formula & method & remark & hole barrier from the first layer into the second [eV] \\
\hline
In0.6875Ga0.3125As/In0.0625Al0.9375As0.9375P0.0625 on GaAs(001) & ML-HSE06 with spin–orbit coupling & this method failed a lab check & 0.75 \\
interface of ZnCdS (Zn content 93.75%) with AlGaP (Al content 62.5%) grown on ZnSe(001) & ML-HSE06 with spin–orbit coupling & this method failed a lab check & -0.75 \\
interface of InAsP (P content 6.25%) with InAsP (P content 31.25%) grown on AlP(001) & ML-HSE06 with spin–orbit coupling & this method failed a lab check & 0.15 \\
interface of InGaAs (In content 56.25%) with HgCdS (Hg content 18.75%) grown on InP(001) & ML-HSE06 with spin–orbit coupling & this method failed a lab check & 1.16 \\
interface of InAsP (P content 68.75%) with In$_{0.1875}$Ga$_{0.8125}$As$_{0.1875}$Sb$_{0.8125}$ grown on InP(001) & ML-HSE06 with spin–orbit coupling & this method failed a lab check & -0.99 \\
interface of In$_{0.3125}$Ga$_{0.6875}$As$_{0.25}$Sb$_{0.75}$ with InSb grown on InP(110) & ML-HSE06 with spin–orbit coupling & this method failed a lab check & -0.41 \\
InP/In0.25Ga0.75As on GaAs(001) & ML-HSE06 with spin–orbit coupling & this method failed a lab check & -0.39 \\
interface of InAlP (In content 25%) with ZnCdSe (Zn content 18.75%) grown on InP(001) & ML-HSE06 with spin–orbit coupling & this method failed a lab check & 0.23 \\
interface of AlAs with In$_{0.3125}$Ga$_{0.6875}$As$_{0.125}$P$_{0.875}$ grown on In$_{0.25}$Al$_{0.75}$As(001) & ML-HSE06 with spin–orbit coupling & this method failed a lab check & -0.26 \\
interface of InAlP (In content 68.75%) with Zn$_{0.625}$Cd$_{0.375}$S$_{0.8125}$Se$_{0.1875}$ grown on GaAs(001) & ML-HSE06 with spin–orbit coupling & this method failed a lab check & 0.76 \\
interface of CdSTe (Te content 37.5%) with CdSe grown on ZnTe(110) & ML-HSE06 with spin–orbit coupling & this method failed a lab check & 0.29 \\
interface of In$_{0.875}$Ga$_{0.125}$As$_{0.25}$P$_{0.75}$ with In$_{0.5}$Al$_{0.5}$As$_{0.375}$P$_{0.625}$ grown on In$_{0.5}$Ga$_{0.5}$As(001) & ML-HSE06 with spin–orbit coupling & this method failed a lab check & 0.14 \\
interface of InGaP (In content 12.5%) with InAlAs (In content 12.5%) grown on GaAs(001) & ML-HSE06 with spin–orbit coupling & this method failed a lab check & 0.10 \\
GaAs0.625P0.375/In0.375Al0.625As0.125P0.875 on InP(001) & ML-HSE06 with spin–orbit coupling & this method failed a lab check & 0.60 \\
interface of In$_{0.0625}$Al$_{0.5625}$Ga$_{0.375}$N with Mg$_{0.3125}$Cd$_{0.25}$Zn$_{0.4375}$O grown on GaN(0001) & ML-HSE06 with spin–orbit coupling & this method failed a lab check & -0.19 \\
interface of In$_{0.9375}$Ga$_{0.0625}$As$_{0.25}$P$_{0.75}$ with AlAsSb (Sb content 12.5%) grown on GaAs(001) & ML-HSE06 with spin–orbit coupling & this method failed a lab check & 0.12 \\
interface of InP with MgS$_{0.4375}$Se$_{0.1875}$Te$_{0.375}$ grown on InP(001) & ML-HSE06 with spin–orbit coupling & this method failed a lab check & 0.45 \\
In0.75Al0.25As/AlSb on InP(001) & ML-HSE06 with spin–orbit coupling & this method failed a lab check & -0.54 \\
interface of AlGaAs (Al content 56.25%) with In$_{0.375}$Al$_{0.0625}$Ga$_{0.5625}$As$_{0.125}$P$_{0.875}$ grown on AlP(001) & ML-HSE06 with spin–orbit coupling & this method failed a lab check & 0.14 \\
interface of InGaAs (In content 87.5%) with Al$_{0.1875}$Ga$_{0.8125}$As$_{0.0625}$Sb$_{0.9375}$ grown on InAs$_{0.9375}$Sb$_{0.0625}$(001) & ML-HSE06 with spin–orbit coupling & this method failed a lab check & -0.43 \\
interface of AlGaAs (Al content 75%) with GeSn (Sn content 6.25%) grown on Ge(110) & ML-HSE06 with spin–orbit coupling & this method failed a lab check & -1.24 \\
interface of InAsSb (Sb content 6.25%) with Al$_{0.625}$Ga$_{0.375}$As$_{0.125}$Sb$_{0.875}$ grown on GaSb(110) & ML-HSE06 with spin–orbit coupling & this method failed a lab check & -0.23 \\
In0.0625Al0.8125Ga0.125N/Al0.6875Ga0.3125N on GaN(10−10) & ML-HSE06 with spin–orbit coupling & this method failed a lab check & -0.07 \\
interface of In$_{0.25}$Al$_{0.1875}$Ga$_{0.5625}$As with GaAsP (P content 68.75%) grown on GaAs(001) & ML-HSE06 with spin–orbit coupling & this method failed a lab check & 0.18 \\